* Sn3Zn8SeS13 [#82]: ML-r²SCAN+rVV10 highest phonon frequency 369 cm-1
* PbNb5Te8 [C2/m]: ML-r²SCAN lowest plasma frequency 1.01 eV